Machine-learning estimates for real and hypothetical materials (not first-principles results).

[ML-r2SCAN] LaTl (Pm-3m, No. 221): estimated band-gap energy (incl. SOC) = 0.0 eV